Machine-learning estimates, not calculations

At the surrogate r²SCAN+rVV10 level, orthorhombic Na2PtO2(001)/cubic BaF2(110) shows a work of separation of 1.15 J/m². According to surrogate r²SCAN+rVV10, bcc V(110)/tetragonal Nb5Ge3(110) has a work of separation of 4.64 J/m². According to surrogate r²SCAN+rVV10, rhombohedral Bi2Se3(0001)/rhombohedral RbDyS2(0001) has a work of separation of 0.28 J/m². At the surrogate r²SCAN+rVV10 level, R-3m Bi2Se3(0001) on P63/mmc Sc2O2S(0001) shows a work of separation of 0.25 J/m². At the surrogate r²SCAN+rVV10 level, C15 NdPt2(111)/fcc Pd(100) shows a work of separation of 3.99 J/m². At the surrogate r²SCAN+rVV10 level, cubic YB12(111)/hexagonal MoSe2(0001) (remark: this method failed a lab check: work of separation) shows a work of separation of 0.38 J/m². According to surrogate r²SCAN+rVV10, Fm-3m Pt(100) on I41md TaP(001) has a work of separation of 6.06 J/m². At the surrogate r²SCAN+rVV10 level, cubic Mo3Ge(100)/tetragonal Zr3Si(100) shows a work of separation of 4.39 J/m². At the surrogate r²SCAN+rVV10 level, Zr(0001) on B-ended MoB2(0001) (rhombohedral MoB2 structure) (remark: this method has passed no lab check, and failed one on pairs that react) shows a work of separation of 5.79 J/m². According to surrogate r²SCAN+rVV10, P6/mmm ZrB2(10-11) on P21/m Ir4Si5(001) has a work of separation of 3.43 J/m². At the surrogate r²SCAN+rVV10 level, an Al(111) coating on TaSi2(0001) (remark: this method has passed no lab check, and failed one on pairs that react) shows a work of separation of 2.94 J/m². According to surrogate r²SCAN+rVV10, Pmn21 TaIrTe4(001) on Fm-3m LuS(100) has a work of separation of 0.76 J/m².